1. Y2ThO5 (space group Pnma): ML-r²SCAN polaron-renormalised hole mass 4.6 m₀
2. olivine-type Ca₂SiSe₄: ML-r²SCAN polaron-renormalised hole mass 2.49 m₀
3. orthorhombic BaYAgSeS₂ (space group No. 63): ML-r2SCAN+rVV10 and r2SCAN polaron-renormalised hole mass 0.99 m₀
4. monoclinic LiSb₃Se₂S₃ (space group No. 5): ML-r²SCAN polaron-renormalised hole mass 0.80 m₀
5. monoclinic Bi₂Te₃ (space group No. 14): ML-r2SCAN+rVV10 and r2SCAN polaron-renormalised hole mass 0.342 m₀
6. rhombohedral Bi₂OS₂ (space group No. 160): ML-r2SCAN+rVV10 and r2SCAN polaron-renormalised hole mass 1.00 m₀
7. ZrTa2Ag6Te3Se8 (space group P1): ML-r2SCAN+rVV10 and r2SCAN polaron-renormalised hole mass 0.87 m₀
8. Mg2ScTaS6 (space group R3): ML-r²SCAN polaron-renormalised hole mass 1.04 m₀